Machine-learning estimates, not calculations

a film of Nb (110) on Sr-ended SrSnO3 (010) (orthorhombic perovskite structure) was studied in surrogate r2SCAN+rVV10 (remark: this method failed a lab check: a work of adhesion's change between two substrates), where its interface separation energy equals 1.39 J/m². Within surrogate r2SCAN+rVV10, P63/mmc Ho(0001) on I4/mcm Co2B(110) is found to have a work of separation per unit area of 4.29 J/m². I4/mmm SrGa4(103) on Pbcn Rh2O3(010) was studied in surrogate r2SCAN+rVV10 (remark: this method failed a lab check: work of separation), where its work of separation per unit area equals 2.56 J/m². Within surrogate r2SCAN+rVV10, a ThRh3 (110)/B (11-20) junction (remark: this method failed a lab check: work of separation) is found to have a work of separation per unit area of 4 J/m². Within surrogate r2SCAN+rVV10, an IrO2 (110)/HfIr3 (100) junction is found to have a work of separation per unit area of 4 J/m². Within surrogate r2SCAN+rVV10, P6/mmm BaAg5(0001) on Pm-3m LaB6(111) is found to have a work of separation per unit area of 1.57 J/m². Within surrogate r2SCAN+rVV10, an Yb (111)/KNbO3 (010) junction (remark: this method failed a lab check: work of separation) is found to have a work of separation per unit area of 1.67 J/m². Within surrogate r2SCAN+rVV10, a Nb3B2 (100)/SiTe2 (0001) junction is found to have a work of separation per unit area of 2.61 J/m². an InSe (0001) (P63/mmc)/CaMg2Bi2 (0001) junction was studied in surrogate r2SCAN+rVV10, where its work of separation per unit area equals 0.34 J/m². Within surrogate r2SCAN+rVV10, Pm-3m Cu3Au(100) on P-421c Pd4S(110) is found to have a work of separation per unit area of 3.47 J/m². Within surrogate r2SCAN+rVV10, a SrTiO3 (110)/ThNiSn (110) junction is found to have a work of separation per unit area of 1.76 J/m². Fd-3m HfMo2(100) on Fd-3m HfW2(100) was studied in surrogate r2SCAN+rVV10, where its work of separation per unit area equals 7.32 J/m².